Rough figures, taken from calculations and perturbed at random

formula	space group	system	method	remark	result
3C-SiC	-	O on C's site next to a vacancy of C	approximate HSE06	-	association energy for O_C(+2) + v_C(0) → O_C–v_C(+2) 1.18 eV
wurtzite GaN	-	Mn substituting for Ga immediately neighbouring F at a site normally held by N	approximate HSE06	-	binding energy associated with F_N(0) + Mn_Ga(-1) → F_N–Mn_Ga(-1) 0.79 eV
β-Ga2O3	C2/m	Zr substituting for Ga directly beside the Fe_Ga substitutional defect	approximate HSE06	-	binding energy (positive if they attract) (between neutral defects) 1.02 eV
α-Al2O3	R-3c	Mg atom occupying an Al site paired with Zr at an Al site	approximate HSE06	-	energy released by the reaction Mg_Al(-1) + Zr_Al(-1) → Mg_Al–Zr_Al(-2) -0.09 eV
GaSb-I	-	first-neighbour pair formed by the Te_Sb substitutional defect and Zn substituting for Ga	approximate HSE06	-	binding energy for all-neutral constituents 0.93 eV
α-quartz SiO2	-	Ga on Si's site next to Hf on Si's site	approximate HSE06	Ga_Si–Hf_Si(-1) is lower with its parts further apart	association energy for Ga_Si(-1) + Hf_Si(0) → Ga_Si–Hf_Si(-1) -0.01 eV
polar orthorhombic HfO2	-	nearest-neighbor pair of interstitial hydrogen and titanium in place of one hafnium atom	approximate HSE06	-	neutral-state association energy 2.04 eV
silicon	-	nearest-neighbour pair of the B_Si substitutional defect and an extra Cu atom between lattice sites	approximate HSE06	-	pair binding energy (B_Si(-1) + Cu_i(+1) → B_Si–Cu_i(0)) 0.61 eV